Estimates, from a fitted model

For each compound: ML-estimated thermal conductivity [W m⁻¹ K⁻¹]; ML-estimated volume per atom [Å³]
hexagonal Lu0.54Al0.46N [P6_3mc] = 8.5 12.4
Cs3Bi2Cl6F3 = 0.299 30
CdCl = 1.27 26
NaYGe = 2.04 24
Cr2Bi4PtSe2O16 = 1.41 14.0
Fe0.03Ni0.97B4 = 37.0 7.4
Sr3As2PbC3O15 = 1.17 13.2
PdWO3 = 4.34 13.0
Eu3Sn2Au6 [P-31c] = 12.1 23
cubic Ca2.8512Mn0.03Al2Zn0.0288Fe0.09Si3O12 [Ia-3d] = 6.6 10.4
Cs2Ni3S4 = 1.73 24
ScCoSb = 4.63 18.1
Li3DyP2 = 3.33 16.4
Sb2S2.74Se0.26 = 0.95 25
CsBi(MoO4)2 = 1.12 17.3
SrH4SO6 = 1.04 10.7
Cu3NbS3.94Se0.06 = 3.84 20
MgHgO2 = 6.9 13.1
Zr4Mn2Sn5 = 3.19 20
Al0.79Ga0.21N = 28.4 10.6
CuSbOCl2 = 0.86 19.8
Zn0.97Ag0.03O = 19.7 12.0
KNbO6Sr3 = 1.28 15.8
NaAgSe = 0.78 22
Na2VO3 = 2.67 12.7
CaAsGe2 = 8.9 23
NaGd2Ag2SbSe6 = 0.457 25
Zn0.53Cu0.47S = 10.4 18.6
Na6MgGe2Se8 = 0.72 25
AlPd2V = 10.3 14.4
CeAsS2O = 1.03 20
Gd2Er2Lu2Si6O21 = 3.26 12.8